Machine-learning estimates, not calculations

[estimated r²SCAN+rVV10] Pmmn TaNi3(010) on I4/m Nb4N5(001): work of separation = 4.2 J/m²
[estimated r²SCAN+rVV10] Pm-3n Mo3Ge(100) on R-3c Al2O3(01-12) (remark: this method failed a lab check: work of separation): work of separation = 1.8 J/m²
[estimated r²SCAN+rVV10] tetragonal copper dialuminide (101) on tetragonal dicobalt boride (101): work of separation = 3.8 J/m²
[estimated r²SCAN+rVV10] CaCu5-type ThIr5(11-21) on cubic PdCu3(111): work of separation = 3.9 J/m²
[estimated r²SCAN+rVV10] Ni(001) on O-ended PdCoO2(0001) (delafossite structure) (remark: this method has passed no lab check, and failed one on pairs that react): work of separation = 4.2 J/m²
[estimated r²SCAN+rVV10] cubic ruthenium aluminide (100) on tantalum nitride (10-10) [P-62m]: work of separation = 5.7 J/m²
[estimated r²SCAN+rVV10] Cmce Ga(111) on P21/c NdS2(100) (remark: this method failed a lab check: work of separation): work of separation = 0.9 J/m²
[estimated r²SCAN+rVV10] cubic actinium dihydride (111) on rhombohedral PdCoO2(01-12): work of separation = 2.5 J/m²
[estimated r²SCAN+rVV10] hexagonal ruthenium(10-10) on orthorhombic hafnium disilicide (021): work of separation = 4.8 J/m²
[estimated r²SCAN+rVV10] Fd-3m ZrW2(100) on I41/a CaWO4(001) (remark: this method failed a lab check: work of separation): work of separation = 2 J/m²
[estimated r²SCAN+rVV10] P4/mbm Nb3B2(100) on Cmcm CaTi2O4(001): work of separation = 2 J/m²
[estimated r²SCAN+rVV10] wurtz-stannite copper zinc silicon sulfide (010) on cubic zirconia(111): work of separation = 0.7 J/m²